The following values are all machine-learning estimates of the named functional's results, rather than calculations or measurements. Some random noise has been added.

Surrogate r²SCAN | the Zn_i defect at the La/SiGe(001) interface (remark: an idealized interface) | bulk-to-interface transfer energy (dopant energy at the best interface site minus that in the semiconductor) | -3.1 eV
Property: bulk-to-interface transfer energy (dopant energy at the best interface site minus that in the semiconductor); system: Ga occupying one Si site at the junction of Li (bcc) and Si(111) (remark: an idealized interface); surrogate r²SCAN value: about -0.56 eV.
The surrogate r²SCAN interfacial dopant segregation energy for Zn on the Si sublattice in the interfacial region of a-La0.8Si0.2O1.6/Si(001) (remark: an idealized interface; a learned potential made the glass) is -1.1 eV.
Surrogate HSE predicts the complex binding energy for neutral defects (energy released on pairing) for Ru_B-V_B in c-BN to be 2.77 eV.
